Estimates, from a fitted model

# ML-estimated direct gap [eV]; ML-estimated Youngs modulus [gigapascals]; ML-estimated thermal conductivity [W/(m K)]; ML-estimated atomic volume [Å³]; ML-estimated band gap [electron volts]
indium selenide chloride: 3.10, 31.6, 1.9, 27, 2.7
DyCuPS3 (Cmcm, No. 63): 2.50, 73, 1.3, 20, 2.2
Ba3HoTmAs2S9: 2.56, 60, 0.71, 26, 2.3
GeS0.81Se0.19 (Pnma, No. 62): 1.49, 52, 1.5, 21, 1.5
ZnSb2: 0.93, 63, 4.0, 30, 0.62
Cd0.4Zn0.6O (Fm-3m): 3.09, 149, 4.7, 11.3, 3.1
AgBi2Cl7: 3.37, 23.5, 0.37, 27, 2.9
Sc0.95Y0.05N0.94 (Fm-3m): 1.77, 385, 15, 11.5, 1.2
KBaAsS4 (Pnma, No. 62): 3.02, 26.3, 1.1, 28, 2.9
InTeF (Pnma, No. 62): 2.26, 37.8, 1.7, 25, 1.8
Fe2Bi2Se5: 0.46, 47.7, 1.3, 24, 0.33
RbCs5Se3: 3.02, 15.5, 0.57, 44, 3.1
NiAl2Te4: 0.93, 44.5, 2.6, 28, 0.9
Al2Cd2S5: 3.15, 59, 1.9, 21, 3.4
ScSCl: 3.63, 50, 5.2, 23, 3.2
Ni0.97Cr0.03WS4: 0.93, 82, 5.6, 17.8, 0.9